Rough figures, taken from calculations and perturbed at random

Crystal, Symmetry, System, Theory, Remark, Result
α-aluminium oxide, -, (Mg_{Al} + Cu_{i}) complex, approximate HSE06, Mg_Al–Cu_i can rearrange into a lower defect, "Eb (Mg_{Al}′ + Cu_{i}^• ⇌ (Mg_{Al}–Cu_{i})^×, positive = bound) 0.79 eV"
zinc-blende AlAs, F-43m, Be on Al's site next to interstitial H, approximate HSE06, -, "Eb (neutral pair from neutral constituents, positive = bound) 2.23 eV"
zinc-blende CdTe, F-43m, Ga on Cd's site next to a vacancy of Te, approximate HSE06, -, "Eb (Ga_{Cd}^• + V_{Te}^× ⇌ (Ga_{Cd}–V_{Te})^•, positive = bound) 0.4 eV"
cubic zinc(II) selenide, -, (Al_{Zn} + Al_{Zn}) complex, approximate HSE06, -, "Eb (neutral pair from neutral constituents, positive = bound) -0.49 eV"
HfZrO4, Pc, "La on Zr's site next to Sr on Hf's site, an ordered alloy", approximate HSE06, -, "Eb (neutral pair from neutral constituents, positive = bound) 0.58 eV"
hexagonal gallium(III) nitride, -, (C_{N} + F_{i}) complex, approximate HSE06, C_N–F_i can rearrange into a lower defect; F_i can rearrange into a lower defect, "Eb (C_{N}′ + F_{i}′ ⇌ (C_{N}–F_{i})′′, positive = bound) -0.59 eV"
magnesia (MgO), No. 225, (Al_{Mg} + Li_{Mg}) complex, approximate HSE06, -, "Eb (p-type limit, EF = Ev, positive = bound) 0.14 eV"
zincblende gallium(III) antimonide, -, (Te_{Sb} + V_{Sb}) complex, approximate HSE06, Te_Sb–v_Sb can rearrange into a lower defect; v_Sb(-1) can rearrange into a lower defect; v_Sb can rearrange into a lower defect, "Eb (Te_{Sb}^• + V_{Sb}′ + 2 e⁻ ⇌ (Te_{Sb}–V_{Sb})′′, positive = bound) 0.59 eV"